Estimated by a model fitted to DFT

Task: estimate the ML-predicted r2SCAN+rVV10 result for a film of hexagonal LaCu₂ (0001) on orthorhombic GeSe (001) (remark: this method failed a lab check: work of separation).
Answer: work of separation per unit area 1.8 J m⁻²

Task: estimate the ML-predicted r2SCAN+rVV10 result for the GaPO₄ (011̄2)/Pb (111) interface (remark: this method failed a lab check: a work of adhesion's change between two substrates).
Answer: interface separation energy 0.31 J m⁻²

Q: What does ML-predicted r2SCAN+rVV10 give for a film of tetragonal TaTe₄ (100) on orthorhombic SrCaGe (100) (remark: this method failed a lab check: work of separation)?
A: The work of separation per unit area is 1.46 J m⁻².

Task: estimate the ML-predicted r2SCAN+rVV10 result for a film of tetragonal TiAl (001) on hexagonal Sc₅Ge₃ (0001).
Answer: work of separation per unit area 3.12 J m⁻²